Formula  Symmetry  Case  Theory  Surface formation energy [J m-2]
(113) BaP$_{2}$Pd$_{4}$Sn surface  P4/mmm  -  ML-r²SCAN  0.77
Hg2TeS  P-4m2  (001) surface  ML-r²SCAN+rVV10  0.22
(010) Mn$_{2}$Te$_{4}$Ti surface  Pnma  -  ML-r²SCAN+rVV10  0.51
(100) half-Heusler AsMnNi surface  -  -  ML-r²SCAN  1.49
(011) IrSnZr surface  Ama2  -  ML-r²SCAN  1.54
(115) CrRh$_{4}$ surface  Fmmm  -  ML-r²SCAN  2.27
(10$\bar{1}$2) InN$_{2}$Ta$_{2}$ surface  P$\bar{3}$  -  ML-r²SCAN  1.37
(100) AsCl$_{5}$Rb$_{2}$ surface  I4mm  -  ML-r²SCAN+rVV10  0.20
(310) AsCa$_{3}$N surface  Pm$\bar{3}$m  -  ML-r²SCAN+rVV10  1.18
NiC2O4  P21/c  (001) surface  ML-r²SCAN+U  0.30
(10$\bar{2}$) BaCaSi$_{2}$ surface  P2$_{1}$/m  -  ML-r²SCAN  0.62
Ti3VC3N  R3m  (01-18) surface  ML-r²SCAN  1.57
(100) La$_{4}$PtSSe$_{2}$ surface  P2/m  -  ML-r²SCAN+rVV10  1.09
SrIn2O4  P21/c  (100) surface  ML-r²SCAN  1.08
(0001) Cr$_{3}$NbS$_{8}$ surface  R$\bar{3}$m  -  ML-r²SCAN  0.09
(10$\bar{1}$0) GaW$_{3}$Zr$_{2}$ surface  P6$_{3}$/mmc  -  ML-r²SCAN  2.41